Surrogate-model predictions

formula, system, theory, "binding energy of the complex (Zn_C′ + Coᵢ• -> (Zn_C–Coᵢ)×, isolated defects minus complex) [eV]"
4H-SiC, zinc substitutional on carbon paired with cobalt in an interstitial position, ML-predicted HSE06, 1.91